Machine-learning estimates, not calculations

Q: What does ML-estimated r2SCAN+rVV10 give for hexagonal yttrium disilicide (112̄0) with a platinum silicide (100) overlayer?
A: The work of separation per unit area is 2.11 J/m².

Task: estimate the ML-estimated r2SCAN+rVV10 result for a strontium(001)/Zr-terminated 211 MAX-type zirconium tin carbide (0001) stack (remark: this method has passed no lab check, and failed one on pairs that react).
Answer: interface separation energy 1.56 J/m²

Q: What does ML-estimated r2SCAN+rVV10 give for hafnium dihydride (101) with a HfW₂(111) overlayer?
A: The work of separation per unit area is 4.09 J/m².

Q: What does ML-estimated r2SCAN+rVV10 give for zinc tin antimonide (110) with a boron subarsenide (101̄1) overlayer?
A: The work of separation per unit area is 2.31 J/m².

Q: What does ML-estimated r2SCAN+rVV10 give for orthorhombic calcium stannate (010) with a palladium(100) overlayer (remark: this method failed a lab check: work of separation)?
A: The work of separation per unit area is 1.89 J/m².

Q: What does ML-estimated r2SCAN+rVV10 give for Ru₇B₃(101̄0) with an indium(110) overlayer?
A: The work of separation per unit area is 2.85 J/m².

Q: What does ML-estimated r2SCAN+rVV10 give for barium stannate (100) with a CuAu₃(100) overlayer (remark: this method failed a lab check: work of separation)?
A: The work of separation per unit area is 1.63 J/m².

Q: What does ML-estimated r2SCAN+rVV10 give for C2/m TaAs2(20-1) on R-3m Sr2NBr(0001) (remark: this method failed a lab check: work of separation)?
A: The work of separation per unit area is 0.31 J/m².

Task: estimate the ML-estimated r2SCAN+rVV10 result for nickel monoboride (110) with a dimolybdenum nitride (001) overlayer.
Answer: work of separation per unit area 3.52 J/m²

Task: estimate the ML-estimated r2SCAN+rVV10 result for NiAl(110) on Al2O3(11−20) (corundum structure) (remark: this method failed a lab check: a work of adhesion's change between two substrates).
Answer: interface separation energy 1.8 J/m²

Task: estimate the ML-estimated r2SCAN+rVV10 result for a tungsten(110)/monoclinic tungsten trioxide-type tungsten trioxide (1̄01) stack (remark: this method failed a lab check: a work of adhesion's change between two substrates).
Answer: interface separation energy 1.37 J/m²

Task: estimate the ML-estimated r2SCAN+rVV10 result for bismuth tantalate (010) with a sodium bismuthate (0001) overlayer.
Answer: work of separation per unit area 0.91 J/m²

Q: What does ML-estimated r2SCAN+rVV10 give for hafnium diboride (101̄1) with a NbIr(101) overlayer?
A: The work of separation per unit area is 4.32 J/m².

Task: estimate the ML-estimated r2SCAN+rVV10 result for strontium pyroniobate (010) with a chromium(100) overlayer (remark: this method failed a lab check: work of separation).
Answer: work of separation per unit area 1.49 J/m²

Q: What does ML-estimated r2SCAN+rVV10 give for barium oxide (100) with an indium phosphide (100) overlayer?
A: The work of separation per unit area is 0.78 J/m².

Task: estimate the ML-estimated r2SCAN+rVV10 result for HoMg(100) with a dimolybdenum nitride (001) overlayer.
Answer: work of separation per unit area 2.99 J/m²

Q: What does ML-estimated r2SCAN+rVV10 give for rubidium chloride (100) with a gold(I) bromide (001) overlayer?
A: The work of separation per unit area is 0.16 J/m².

Task: estimate the ML-estimated r2SCAN+rVV10 result for Ta₃AlC₂(0001) with a scandium monosulfide (100) overlayer.
Answer: work of separation per unit area 2.33 J/m²

Task: estimate the ML-estimated r2SCAN+rVV10 result for BaNb₇O₉(001) with a nickel monoboride (110) overlayer.
Answer: work of separation per unit area 1.72 J/m²

Q: What does ML-estimated r2SCAN+rVV10 give for ZnPdF₆(011̄2) with a Nb₄AlC₃(0001) overlayer (remark: this method failed a lab check: work of separation)?
A: The work of separation per unit area is 5.98 J/m².

Q: What does ML-estimated r2SCAN+rVV10 give for zinc oxide (101̄0) with a niobium phosphide (101) overlayer (remark: this method failed a lab check: work of separation)?
A: The work of separation per unit area is 1.51 J/m².

Task: estimate the ML-estimated r2SCAN+rVV10 result for I-42d CdSnAs2(100) on I-42d CuAlTe2(001).
Answer: work of separation per unit area 1.49 J/m²

Q: What does ML-estimated r2SCAN+rVV10 give for LiGa(111) with a TaNi₃(100) overlayer?
A: The work of separation per unit area is 2.18 J/m².

Task: estimate the ML-estimated r2SCAN+rVV10 result for PdCoO₂(0001) with a pentatantalum trisilicide (110) overlayer.
Answer: work of separation per unit area 5.8 J/m²